# Machine-learning estimates for materials that may not exist (not simulated directly)

With ML-r2SCAN, we obtain for orthorhombic sodium thallium yttrium fluoride Na2TlYF8 (space group Pmmm) a predicted bandgap energy of 3.6 eV.